Surrogate-model predictions for possibly hypothetical materials

We ran ML-r²SCAN with HSE06 band edges on At_{O} in ZrSnO₄ [I4₁/a, #88] (remark: further charges may be stable) and found that its (+1/0) defect level above the top of the valence band is 4.07 eV.

When Lu on top of a-Al₂O₃, with 2 O/nm² at the interface is calculated with ML-DFT (r2SCAN) (remark: a learned potential made the glass; this method failed a lab check), the effective work function (EWF) is 3.36 eV.

We ran ML-DFT (r2SCAN) on AlGaN₂(0001̄) with a Rh₂Si overlayer and found that its energy per unit interface area is 2.15 J m-2.

We ran ML-r²SCAN+rVV10 with HSE06 band edges on 1L-α-In₂Se₃ (tetrahedral In down) supported on Sb(011̄2) (remark: this method failed a lab check) and found that its electron Schottky barrier is 0.35 eV.

When Nᵢ in ZrNI [R3̄m, #166] (optimal growth conditions for forming the defect) is calculated with ML-r²SCAN+rVV10 with HSE06 band edges (remark: further charges may be stable), the formation energy for E_F in the middle of the band gap is 3.46 eV.

When MnSi₃Ni₃HO₁₂ [P1̄, #2] (at 300 kelvin) is calculated with ML-r²SCAN+U, the lattice thermal conductivity κ_pure of isotopically pure material is 5.9 W m-1 K-1.

When SrIn2GeO6 [Iba2] is calculated with ML-DFT (r2SCAN), the hole effective mass m_h* is 2.91 mₑ.

When a film of Cu(111) on Sr-terminated SrSnO₃(010) is calculated with ML-r²SCAN+rVV10 (remark: this method failed a lab check), the W_sep is 0.84 J m-2.

When Gd2CCl2 [P-3m1] is calculated with ML-r²SCAN+rVV10, the G is 23.9 GPa.

We ran ML-HSE06 on a learned potential's paths on Zn migration by the interstitial mechanism in Zn2(MoO3)Br2 [Pccn] (charge: 2, path: the easiest) and found that its migration energy ΔE_m is 0.58 eV.

We ran ML-DFT (r2SCAN) on CsBiS2 [Pbcm] and found that its high-frequency dielectric constant ε_∞ (r2SCAN) is 5.59.

We ran ML-r²SCAN with HSE06 band edges on AlSb(001) with a TiNi₂Ga overlayer (remark: this method failed a lab check) and found that its electron Schottky barrier is 0.88 eV.

We ran ML-r²SCAN+rVV10 on C26H36N4O6 [P-1] and found that its electron effective mass is 7.1 mₑ.

We ran ML-hybrid DFT (HSE06) on RbPtNbS₃ [P3m1, #156] and found that its estimated E_g is 0.35 eV.

We ran ML-DFT (r2SCAN) on the (100) face of BiMg₂O₄ [P222₁, #17] and found that its specific surface energy is 0.83 J m-2.

When VMoH₃₄C₁₂N₁₈O₉ [P1̄, #2] is calculated with ML-r²SCAN+rVV10, the estimated E_g is 1.33 eV.

When bilayer NbOBr₂ is calculated with ML-r²SCAN+rVV10 (remark: this method failed a lab check), the work of separation W_sep is 0.226 J m-2.

We ran ML-DFT (r2SCAN) on Li-doped Ag at 700 K and found that its free energy change per solute atom on segregation from the bulk to grain boundaries is -0.09 eV.

We ran ML-HSE06 + SOC on the In₀.₀₆₂₅Al₀.₆₈₇₅Ga₀.₂₅As/In₀.₅Ga₀.₅As₀.₂₅P₀.₇₅ interface grown on InP(110) (remark: this method failed a lab check) and found that its valence band offset ΔE_v (positive if lower in the second layer) is -0.02 eV.

We ran ML-r²SCAN+rVV10 on ZnF₆ [P1̄, #2] and found that its estimated E_g is 1.74 eV.

When La₄Sr₅Ag [P4/mmm, #123] is calculated with ML-DFT (r2SCAN), the estimated E_g is 0.00 eV.

We ran an ML model of a dielectric-dependent hybrid + SOC on the Sr₀.₅Pb₀.₅HfO₃/YLuO₃ interface grown on Ba₀.₅Pb₀.₅TiO₃(001) (remark: this method failed a lab check) and found that its conduction band offset ΔE_c (positive if lower in the first layer) is 2.33 eV.

When the (110) face of Co₂GdGe [Fm3̄m, #225] is calculated with ML-DFT (r2SCAN), the electron work function is 3.42 eV.

When Ta₃Fe₂Si [Fd3̄m, #227] is calculated with ML-DFT-PBEsol, the E_form is -0.43 eV/atom.